These calculated values have been blurred a little, so none is exact

At the approximate hybrid DFT (HSE06) level, Zr-site Al next to Zr-site Ta (Al_Zr–Ta_Zr) in monoclinic ZrO2 (P21/c) (remark: the host may rearrange around Al_Zr–Ta_Zr(+2)) shows a trap level Et − Ev (+/2+) of 0.51 eV.